Estimated by a model fitted to DFT

## hexagonal Mo2GaC(0001) grown on tetragonal Hf2Ge(112)
ML-estimated r²SCAN+rVV10 results
work per unit area to separate the interface into two free surfaces: 4.43 J m-2

## β-DyH2(110) grown on Co2Si-type dinickel germanide (100)
ML-estimated r²SCAN+rVV10 results
work per unit area to separate the interface into two free surfaces: 2.21 J m-2

## hexagonal tungsten mononitride (10-10) grown on tetragonal yttrium phosphate (100)
ML-estimated r²SCAN+rVV10 results
remark: this method failed a lab check: work of separation
work per unit area to separate the interface into two free surfaces: 0.67 J m-2

## L12 VRh3(100) grown on cubic NbRuSb(100)
ML-estimated r²SCAN+rVV10 results
remark: this method failed a lab check: work of separation
work per unit area to separate the interface into two free surfaces: 3.89 J m-2

## tetragonal dicobalt boride (110) grown on bct indium(001)
ML-estimated r²SCAN+rVV10 results
work per unit area to separate the interface into two free surfaces: 3.12 J m-2

## tetragonal tin(110) grown on cubic rubidium chloride (100)
ML-estimated r²SCAN+rVV10 results
remark: this method failed a lab check: work of separation
work per unit area to separate the interface into two free surfaces: 0.22 J m-2

## Pmmn Ag3Sn(100) on P6222 NbSi2(10-10)
ML-estimated r²SCAN+rVV10 results
work per unit area to separate the interface into two free surfaces: 2.09 J m-2

## orthorhombic palladium monosilicide (011) grown on monoclinic Pd7Se2(001)
ML-estimated r²SCAN+rVV10 results
work per unit area to separate the interface into two free surfaces: 3.08 J m-2

## rhombohedral nickel subsulfide (10-11) grown on silicon carbide (110) [F-43m]
ML-estimated r²SCAN+rVV10 results
remark: this method failed a lab check: work of separation
work per unit area to separate the interface into two free surfaces: 1.79 J m-2

## cubic thorium mononitride (100) grown on tetragonal Ga2AsP(001) [zincblende (100)]
ML-estimated r²SCAN+rVV10 results
remark: this method failed a lab check: work of separation
work per unit area to separate the interface into two free surfaces: 1.89 J m-2

## cubic cobalt disilicide (110) grown on C15 PrPt2(110)
ML-estimated r²SCAN+rVV10 results
work per unit area to separate the interface into two free surfaces: 3.5 J m-2

## cubic Ba3SnO(110) grown on orthorhombic CaAg(001)
ML-estimated r²SCAN+rVV10 results
work per unit area to separate the interface into two free surfaces: 0.82 J m-2

## Bi(0001) on TaN(001) (rock salt structure)
ML-estimated r²SCAN+rVV10 results
remark: this method has passed no lab check, and failed one on pairs that react
reversible work per unit area to separate the interface into two free surfaces: 1.01 J m-2

## C49 zirconium disilicide (010) grown on K2NiF4-type Ba2ZrS4(001)
ML-estimated r²SCAN+rVV10 results
remark: this method failed a lab check: work of separation
work per unit area to separate the interface into two free surfaces: 1.41 J m-2

## MgCu2-type ZrW2(111) grown on rhombohedral PdCoO2(01-12)
ML-estimated r²SCAN+rVV10 results
work per unit area to separate the interface into two free surfaces: 3.97 J m-2

## I4/mmm MoSi2(101) on I4/mcm Ni2B(211)
ML-estimated r²SCAN+rVV10 results
work per unit area to separate the interface into two free surfaces: 4.18 J m-2